ML-r²SCAN predicts that K3InO4(OF)2·2H2O (P21/c, no. 14) has a hole mass of 24.1 m_e.
ML-r²SCAN predicts that As2CsK2O8Yb (P-3m1, no. 164) has a hole mass of 10.9 m_e.
ML-r2SCAN+rVV10 predicts that Br4INb3Ru3Se12 (P3m1, no. 156) has a hole mass of 3.3 m_e.
ML-r²SCAN gives GeMg4O8Si (F-43m, no. 216) a hole mass of 3.8 m_e.
ML-r²SCAN predicts that IrNa2O6Pr2 (C2/m, no. 12) has a hole mass of 5.3 m_e.
ML-r2SCAN+U predicts that Ga2Mg2O22V4W3 (P21, no. 4) has a hole mass of 13.2 m_e.
ML-r2SCAN+rVV10 predicts that Be4Te5Zn (I-4m2, no. 119) has a hole mass of 0.46 m_e.
ML-r2SCAN+rVV10 gives K2SiS3 (potassium metathiosilicate) (C2/m, no. 12) a hole mass of 2.58 m_e.
ML-HSE06 with spin-orbit coupling where it matters, averaged at 300 K, over all directions gives Be4OSe3 (Pmn21) a mean hole mass in HSE06 of 0.65 mₑ.
ML-r2SCAN+rVV10 gives Al8InGa3As12 (C2/m) a hole mass of 0.56 m_e.
ML-r2SCAN+rVV10 predicts that C5Cl5N (P63/mmc, no. 194) has a hole mass of 5.2 m_e.
ML-r2SCAN+rVV10 gives Br7Cs3Ge2 (P-1, no. 2) a hole mass of 0.97 m_e.
ML-r²SCAN predicts that NiO4Sr (Pbcm, no. 57) has a hole mass of 3.15 m_e.
ML-r2SCAN+rVV10 gives Cl6HgRbTa (P312, no. 149) a hole mass of 9.8 m_e.
an ML model of a calculation of effective masses (r2SCAN on HSE06+D3's structure, without spin-orbit coupling) predicts that NpS2 (Fm-3m, no. 225) has a mean hole mass of 1.49 mₑ.
ML-r2SCAN+U predicts that Ba2MnF7 (Cm) has a hole mass of 19.7 m_e.